Surrogate-model predictions

estimated r2SCAN predicts that vacancy-assisted Lu on Rh sites (with V_Rh) in fcc Rh has a migration enthalpy of 2.13 eV.
estimated r2SCAN gives the +2 state of Ti in interstitial configuration in ZnSe (F-43m) (zinc-blende) an energy barrier for diffusion (excluding formation) of 1.19 eV.
estimated r2SCAN predicts that Ar migration by the interstitial mechanism in Cu2O (Pn-3m) (cuprite, charge 0) has a migration barrier of 0.25 eV.
estimated r2SCAN predicts that Si_int^+4 in MoS2 (P63/mmc) (bulk 2H) has a migration barrier of 1.66 eV.
surrogate HSE06 predicts that vacancy-mediated fluorine diffusion in ZnTe (F-43m) (zinc-blende, on Te's site, paired with a vacancy of Te, charge +3) has a migration energy of 1.38 eV.
ML-r2SCAN gives mobile interstitial Si in charge state +4 in AlAs (F-43m) (zinc-blende) a diffusion barrier of 1.92 eV.
ML-predicted r2SCAN gives As(i) [0] in ZrSiO4 (zircon-type) an energy barrier for diffusion (excluding formation) of 0.51 eV.
estimated r2SCAN predicts that As_C + V_C complex, q = 0 in C (Fd-3m) (diamond-cubic) has a migration barrier of 8.5 eV.
ML-HSE06 gives Si_int with charge 0 in YOF (rhombohedral) an energy barrier for diffusion (excluding formation) of 1.46 eV.
ML-estimated HSE06 predicts that interstitial Ni carrying total charge +1 in CaF2 (Fm-3m) (fluorite-type) has a migration barrier of 1.73 eV.
ML-predicted HSE06 predicts that interstitial N carrying total charge +3 in α-quartz SiO2 has a long-range migration barrier of 1.38 eV.
ML-predicted r2SCAN gives diffusing As interstitials carrying total charge +3 in GeO2 (P42/mnm) (rutile) a migration barrier of 1.88 eV.
ML-HSE06 gives S interstitial [+2] in orthorhombic Si2N2O a kinetic barrier to long-range diffusion of 1.02 eV.
ML-estimated r2SCAN predicts that the Pt_N-V_N pair in TiN (Fm-3m) (rock-salt) has a long-range migration barrier of 3.71 eV.
surrogate r2SCAN gives the +3 state of mobile interstitial Sb in WS2 (P63/mmc) (bulk 2H) a migration barrier of 1.59 eV.
ML-predicted r2SCAN gives migration of interstitial Ge in TiO2 (P42/mnm) (rutile, charge +2) a migration barrier of 0.8 eV.
ML-estimated HSE06 gives the -1 state of As_int in bixbyite Sc2O3 a kinetic barrier to long-range diffusion of 1.42 eV.
ML-predicted r2SCAN gives Sb_int with charge +1 in LaAlO3 (R-3c) (rhombohedral) a kinetic barrier to long-range diffusion of 1.11 eV.
ML-HSE06 predicts that interstitial Ta atoms in charge state +5 in Al2O3 (θ-phase) has a long-range migration barrier of 2.36 eV.
estimated r2SCAN gives interstitial Ag diffusion in ZrO2 (P42/nmc) (tetragonal, charge +2) a hopping barrier for long-range diffusion of 1.86 eV.
ML-estimated r2SCAN predicts that Cd on the Ga site paired with a Ga vacancy [-3] in GaN (wurtzite) has a kinetic barrier to long-range diffusion of 2.24 eV.